Machine-learning estimates, not calculations

Formula, System, Method, Result
monoclinic ZrO2, Re_Zr-Zr_O complex, ML-estimated HSE06, binding energy (positive if they attract) (Re_Zr(0) + Zr_O(0) → Re_Zr–Zr_O(0)) 2.2 eV
rutile SnO2, C on O's site next to Ga on Sn's site, ML-predicted HSE06, neutral-state association energy 3.69 eV
rhombohedral perovskite LaAlO3, nitrogen in place of one oxygen atom beside carbon in place of one lanthanum atom, estimated HSE06, binding energy of the pair in charge state 0 1.47 eV
4H-SiC, complex of substitutional F on the Si site and the Sc-on-Si substitution at nearest-neighbour separation, estimated HSE06, binding energy (positive if they attract) (F_Si(+1) + Sc_Si(-1) → F_Si–Sc_Si(0)) 1.36 eV